Estimates, from a fitted model

# ML-estimated melting point [K]; ML-estimated tensile modulus [GPa]; ML-estimated volume per atom [Å^3]
Al1 Ni5 P1 = 1514 226 11.4
Rb4SnF6 = 823 25.4 22
Er3 Si1 = 1708 92 26
In2 La1 (P6/mmm) = 1554 87 28
GaPtP2 = 1304 154 17.2
As2 Hg1 = 742 43.5 25
Dy26 Ni8 Pb9 = 1381 76 25
RuSe2Cl11 = 398 15.9 27